Neural-network predictions:

We ran ML-r2SCAN on Al10 Cu3 Ga1 O18 [P1, no. 1] (remark: without LO-TO splitting) and found that its highest Γ-point phonon frequency is 842 cm^-1.
We ran ML-r2SCAN on Sc10Al3Sb3 [P-62m] and found that its shear modulus is 56 GPa.
We ran ML-r2SCAN+rVV10 with HSE06 band edges on tetragonal Fe₂B(101) on SnSe(010) [Cmcm] (remark: this method failed a lab check) and found that its n-type barrier height is 0.02 eV.
We ran ML-r2SCAN with hybrid band edges on amorphous Y0.7Hf0.3O1.41N0.16 on Si (remark: a learned potential made the glass; this method failed a lab check) and found that its conduction band discontinuity ΔEc (positive if higher in the insulator) is 1.53 eV.
We ran ML-r2SCAN on Ga2 Ni5 Sr1 [Immm, no. 71] and found that its plasma frequency ωp is 3.80 eV.
When a Ga3 In8 La3 Mg12 Pd1(100) slab [Pnnm, no. 58] is calculated with ML-r2SCAN, the surface energy per unit area is 0.82 J m⁻².
We ran ML-PBE0 on O32 P8 Sc1 Tl3 Zn8 [P3, no. 143] and found that its estimated electronic band gap is 6.04 eV.
When Ca3 Cs4 I10 [I4/mmm, no. 139] is calculated with ML-r2SCAN+rVV10, the hole mass is 2.86 mₑ.
When amorphous Lu0.6Sn0.4O1.46N0.16 on Si is calculated with ML-r2SCAN with hybrid band edges (remark: a learned potential made the glass; this method failed a lab check), the conduction band discontinuity ΔEc (positive if higher in the insulator) is 0.20 eV.
We ran an ML model of the study of a defect (r2SCAN, against HSE06's band edges, with one trapped carrier's self-interaction removed) on a Mg dopant on an Y site (Mg_Y) in garnet-type Sr₃Y₂Ge₃O₁₂ (remark: further charges may be stable) and found that its energy of formation of the defect with the Fermi energy at the gap centre, in the growth limit that favours it is 0.40 eV.
When the interface between Pt(001) and B₂O₃(011̄1) is calculated with ML-r2SCAN+rVV10 with HSE06 band edges, the n-type barrier height is 4.12 eV.
When the Ga₀.₆₈₇₅In₀.₃₁₂₅As/ZnTe₀.₂₅Se₀.₇₅ heterojunction, (001) orientation, at the in-plane lattice constant of MgS is calculated with ML-HSE06+SOC (remark: this method failed a lab check), the valence band discontinuity ΔEv (positive if higher in the first layer) is 0.59 eV.
We ran ML-r2SCAN on Ag6 Au2 Bi3 Ga8 Rh4 [P3m1, no. 156] and found that its estimated electronic band gap is 0.00 eV.
When the β-Ga₁.₇₅In₀.₂₅O₃/β-In₀.₅Al₁.₅O₃ heterojunction, (001) orientation, at the in-plane lattice constant of β-Ga₂O₃ is calculated with an ML model of a dielectric-dependent hybrid+SOC (remark: this method failed a lab check), the valence band discontinuity ΔEv (positive if higher in the first layer) is 0.28 eV.
We ran ML-r2SCAN+U on Ca1 F6 Fe1 Mn1 [P4₂nm, no. 102] (at T = 300 K) and found that its lattice thermal conductivity without isotope scattering is 3.4 W m⁻¹ K⁻¹.
When a pair of Ga_Mn and Mn_Ga antisite defects in Cu4 Fe6 Ga3 Mn5 Pd6 [P3̄m1, no. 164] (charge: 0) is calculated with ML-r2SCAN, the total energy change on exchanging the positions of two nearby atoms is -0.03 eV.
We ran ML-r2SCAN on AcHf2S3 [Immm] and found that its enthalpy of formation is -1.78 eV atom⁻¹.
When amorphous Mg₀.₄₂Hf₀.₃₅Zn₀.₁₂Al₀.₁₁Ox is calculated with ML-r2SCAN+rVV10 (remark: a learned potential made the glass), the ΔE_form is -3.17 eV atom⁻¹.
When Ag1 Cs2 F6 Fe1 [R3̄m, no. 166] (at T = 300 K) is calculated with ML-r2SCAN+U, the lattice thermal conductivity without isotope scattering is 0.76 W m⁻¹ K⁻¹.
When the KNb₀.₂₅Ta₀.₇₅O₃/PbZrO₃ heterojunction, (001) orientation, at the in-plane lattice constant of Ba₀.₅Ca₀.₅HfO₃ is calculated with an ML model of a dielectric-dependent hybrid+SOC (remark: this method failed a lab check), the valence band discontinuity ΔEv (positive if higher in the first layer) is -0.68 eV.
When the interface between Pt(111) and CaZrO₃(001) is calculated with ML-r2SCAN+rVV10 with HSE06 band edges, the n-type barrier height is 2.64 eV.
We ran ML-r2SCAN on Ca2Au2Zn3 [C2/m] and found that its estimated electronic band gap is 0.00 eV.
We ran ML-r2SCAN on Sc6Bi5Te [C2/m] and found that its shear modulus is 39.2 GPa.
When the interface between Ru₃Ir and Al₂O₃ is calculated with ML-r2SCAN (remark: a learned potential made the glass; this method failed a lab check), the effective workfunction Φ_eff is 4.59 eV.
When In0.8125Ga0.1875As/In0.0625Al0.9375Sb on InAs(001) is calculated with ML-HSE06+SOC (remark: this method failed a lab check), the conduction band discontinuity ΔEc (positive if higher in the second layer) is 1.35 eV.
We ran ML-r2SCAN on Ba1 F5 Sc1 [C2/c, no. 15] and found that its hole mass is 10.5 mₑ.
We ran ML-r2SCAN+rVV10 on double-layer SSeO₃(H₂O) (remark: this method failed a lab check) and found that its work of separation is 0.264 J m⁻².
When Nb3Zr on amorphous Al2O3 is calculated with ML-r2SCAN (remark: a learned potential made the glass; this method failed a lab check), the effective workfunction Φ_eff is 3.77 eV.
We ran ML-GW (G₀W₀@r2SCAN) on Ba2 Bi2 O2 Te3 [C2/m, no. 12] and found that its estimated electronic band gap is 1.64 eV.
We ran ML-r2SCAN on B2 In5 W3 [Pmmm, no. 47] and found that its compression modulus is 111 GPa.
When amorphous Ca76Zn13Na7W4 oxide is calculated with ML-r2SCAN+rVV10 (remark: a learned potential made the glass), the ΔE_form is -2.75 eV atom⁻¹.
We ran ML-GW (G₀W₀@r2SCAN) on C8H9BrOS [P-1] and found that its estimated electronic band gap is 5.50 eV.